ML-r2SCAN+rVV10 predicts that Tc4CuFr2O16(02-21) surface [P321] has an ionization potential of 7.08 eV.
ML-r2SCAN gives the (10-1) surface of Mg6ScSeS12 [C2/m] an ionization potential of 5.58 eV.
ML-r2SCAN+rVV10 predicts that MgPb4SeS4(001) surface [C2/m] has an ionization potential of 4.67 eV.
ML-r2SCAN+U predicts that RhMnLi2O6(311) surface [C2] has an ionization potential of 6.31 eV.
ML-r2SCAN+rVV10 gives WMo2Lu2LaN9(0001) surface [R3c] an ionization potential of 5.16 eV.
ML-r2SCAN gives Al3HgAs3S(010) surface [Pmn21] an ionization potential of 5.51 eV.
ML-r2SCAN predicts that Ga4Y2Ra6O15(101) surface [P2/c] has an ionization potential of 4.09 eV.
ML-r2SCAN+rVV10 gives the (0001) surface of InBiSi2Te6 [P312] an ionization potential of 5.38 eV.
ML-r2SCAN gives In8RbAs7Te2(110) surface [P2/m] an ionization potential of 4.77 eV.
ML-r2SCAN+rVV10 gives CdLi4Ge2TeSe6(11-2) surface [Cc] an ionization potential of 5.76 eV.
ML-r2SCAN+rVV10 predicts that PtSiS3(100) surface [P21/c] has an ionization potential of 6.15 eV.
ML-r2SCAN predicts that H8C11O4(10-10) surface [P-62m] has an ionization potential of 5.48 eV.